Surrogate-model predictions

- tetragonal YSi$_2$(001)/HfB$_2$(0001): surrogate r2SCAN+rVV10 work of separation 4.3 J/m²
- P6/mmm TaB2(10-12) on Fm-3m KBr(110): surrogate r2SCAN+rVV10 (remark: this method failed a lab check: work of separation) work of separation 1 J/m²
- Pb(111) on YTaO4(010) (M′-fergusonite structure): surrogate r2SCAN+rVV10 (remark: this method failed a lab check: a work of adhesion's change between two substrates) work of separation 0.4 J/m²
- CdBr$_2$(0001) [4H polytype]/RbI(100): surrogate r2SCAN+rVV10 work of separation 0.2 J/m²
- Na(110)/MgTi$_2$O$_5$(110): surrogate r2SCAN+rVV10 (remark: this method failed a lab check: work of separation) work of separation 0.8 J/m²
- Sn(110)/Sr$_2$ZnN$_2$(110): surrogate r2SCAN+rVV10 (remark: this method failed a lab check: work of separation) work of separation 0.8 J/m²
- P-3m1 Sb2Te(0001) on Fd-3m SrPd2(110): surrogate r2SCAN+rVV10 work of separation 1.7 J/m²
- Fe(100)/tetragonal MoO$_2$(100): surrogate r2SCAN+rVV10 work of separation 2.1 J/m²
- NbPd$_3$(101)/ScSb(100): surrogate r2SCAN+rVV10 work of separation 2.4 J/m²
- R-3m RbNdS2(10-11) on P-3m1 CaI2(0001): surrogate r2SCAN+rVV10 work of separation 0.2 J/m²
- Cu(100)/InGaSb$_2$(001) [zincblende (100)]: surrogate r2SCAN+rVV10 (remark: this method failed a lab check: work of separation) work of separation 1.7 J/m²
- NbO(100)/Sr$_2$NI(0001): surrogate r2SCAN+rVV10 (remark: this method failed a lab check: work of separation) work of separation 0.4 J/m²